Machine-learning estimates, not calculations

Within ML-r2SCAN+rVV10, P-3m1 Sc2C(01-11) on C2 Ni5Ge3(100) is found to have a work of separation of 3.37 J/m². Within ML-r2SCAN+rVV10, the molybdenum(110)/silver indium selenide (101) interface (remark: this method failed a lab check: work of separation) is found to have a work of separation of 2.44 J/m².